ZrPd₃ on top of GaP(100) | ML-DFT (r2SCAN) | interface energy 1.03 J/m²
Sr₂AlNbO₆ (strontium aluminum niobium oxide) (P2₁/c), (010) slab, from the bulk band edges | ML-hybrid DFT (HSE06) | ionization energy 7.65 eV
ordered Hf₀.₇₅Zr₀.₂₅O₂ (P1), Hf and Zr on each other's sites, charge: 0 | ML-DFT (r2SCAN) | energy to exchange two nearby atoms 0.01 eV
amorphous Hf62In20Zr18 oxide | ML-r2SCAN with HSE06's shift (remark: a learned potential made the glass; this method failed a lab check) | estimated Tauc gap 4.76 eV
W–Sn–Si–O glass (13.8 at.% W, 9.8 at.% Sn, 5.2 at.% Si and 71.3 at.% O) | ML-DFT (r2SCAN) (remark: a learned potential made the glass) | static dielectric constant 9.4
Ga–In–Sn–O glass (15.7 at.% Ga, 13.8 at.% In, 8.8 at.% Sn and 61.8 at.% O) | ML-r2SCAN+rVV10 (remark: a learned potential made the glass) | Young's modulus 117 GPa
ZnTiO3 (Pm) | ML-DFT (r2SCAN) | static dielectric constant 35.1
cubic HfN(100)/tetragonal SrS₂(100) junction, fit 2 | ML-r2SCAN+rVV10 (remark: this method failed a lab check) | work of separation 1.66 J/m²
TlAlTe₂ (thallium aluminum telluride) (I4/mcm), (321) slab | ML-r2SCAN+rVV10 | surface energy 0.35 J/m2
ZrNi2Ga on 3C-SiC(110) | ML-r2SCAN with HSE06 band edges (remark: this method failed a lab check) | electron barrier 0.63 eV
intermetallic Ni₂GaSn (Fm3̄m), (110) slab | ML-RPBE | adsorption energy of H by RPBE -0.09 eV
Sb₃Hf/a-ZrO₂, interfacial oxygen 4.5 nm⁻² | ML-DFT (r2SCAN) (remark: a learned potential made the glass; this method failed a lab check) | effective work function 4.20 eV
intermetallic YIrIn₅ (P4/mmm), (112) slab | ML-DFT (r2SCAN) | work function 4.20 eV
junction between In₀.₂₅Al₀.₃₇₅Ga₀.₃₇₅As and Al₀.₀₆₂₅Ga₀.₉₃₇₅As₀.₁₈₇₅Sb₀.₈₁₂₅ on GaAs(001) | ML-HSE06 + SOC (remark: this method failed a lab check) | hole barrier from the first layer into the second -1.07 eV
Ba3RaP8 (Pc) | ML-r2SCAN+rVV10 (remark: without LO-TO splitting) | highest zone-center phonon frequency 453 cm-1
a-P₂O₅ gate dielectric on SiGe | ML-r2SCAN with hybrid band edges (remark: a learned potential made the glass; this method failed a lab check) | electron barrier 4.05 eV